MnCr3(CO4)6 (#1) by ML-r²SCAN+U => elastic constant (C13) 25 GPa
AlRhF10 (#2) by ML-r²SCAN+rVV10 => elastic constant (C13) 14 GPa
Ag14SbAsS12 (#187) by ML-DFT-r2SCAN => elastic constant (C13) 46 GPa
La6Sb2P3S (#12) by ML-r²SCAN+rVV10 => elastic constant (C13) 49 GPa